## interface of In0.125Ga0.875As0.25Sb0.75 with GaP, pseudomorphic on Al0.5Ga0.5Sb(001)
ML-HSE06 + spin-orbit coupling results
remark: this method failed a lab check
conduction-band offset (second layer minus the first layer): -0.2 eV